Read every value below as a machine-learned estimate of what the stated method would give, not as a calculation or measurement. Some random noise has been added.

In the ML-estimated r2SCAN+rVV10 description of an interface holding O at 0.60 monolayer coverage between CoAl(110) and MgO(001) (rock salt structure) (remark: this method failed a lab check: a work of adhesion's change between two substrates), the work of separation after relaxation is about 1.61 J/m².
For Rh(111) on SiO2(111) (α-cristobalite structure) with O at a dose of 5.7e14 cm^-2 where the two meet (remark: not checked against measurements), we find the ML-estimated r2SCAN relaxed separation work (lower of the values for leaving the impurity on the film or on the substrate) to be 0.3 J/m2.
The ML-estimated r2SCAN functional places the segregation energy (energy change on moving the dopant from inside the semiconductor to its most stable interface site) for interstitial O at the interface that Ge(110) forms with Ni2In (remark: an idealized interface) at about -2.00 eV.
With the ML-estimated r2SCAN functional, the relaxed work of separation for the Ag(111)/SiO2(001) (α-cristobalite structure) junction incorporating Cl at 0.20 monolayer coverage (remark: not checked against measurements) works out to 1.4 J/m².
Within the ML-estimated r2SCAN+rVV10 approximation, the relaxed work of separation (cost per unit area of detaching the film, with the impurity on the more favourable face) for the interface between Ir(001) and rhombohedral perovskite-type LaAlO3(11-20) containing 2.5e14 atoms/cm² of Cl (remark: this method failed a lab check: a work of adhesion's change between two substrates) takes the value 0.6 J/m2.
With ML-estimated r2SCAN, the energy of segregation (dopant at the optimal interface site minus dopant in the semiconductor) for interstitial Hf at the interface that Si(001) forms with Al (fcc) (remark: an idealized interface) is -2.5 eV.
According to ML-estimated HSE06, the pair binding energy for an adsorbed Hf atom and the Bi-on-Mo substitution in adjacent positions in the monolayer MoTe2 lattice (remark: all defects neutral) equals 2.0 eV.
